Estimates, from a fitted model

Columns: ML-estimated Youngs modulus [gigapascals]; ML-estimated formation enthalpy [eV/atom]; ML-estimated bulk modulus [GPa]; ML-estimated thermal conductivity [W/mK]
Ga12.18Al8.12Fe2 | 111 -0.11 80 23.7
Y2CaSm2O7 [I4/mmm] | 175 -3.75 130 1.71
Ti0.9Nb0.1B1.97 | 563 -1.06 250 85
Ho4Mg0.95Pt0.05Ni | 62 -0.29 52 1.14
Ni(AlC)2 [P-3m1] | 214 -0.20 160 22.8
YbNi6 | 184 -0.23 160 36.3
Ta0.76V0.24C | 501 -0.68 330 26.7
Co0.9Ni0.1 | 217 -0.02 180 92
V1.21Mn1.79Si | 246 -0.46 170 12.5
PtSO3 | 38.9 -0.94 29 8.8
AlCs3SbAs | 17.9 -0.63 14 0.58
Zr0.039Ti0.351Ta0.58V0.03C | 512 -0.84 290 21.5
BaCuO2 | 103 -1.87 90 2.77
GdSn1.48Ge0.52 | 87 -0.69 64 14.2
Au12Ho3Yb | 99 -0.68 120 28.8
Cu13Zn126 | 110 -0.08 80 79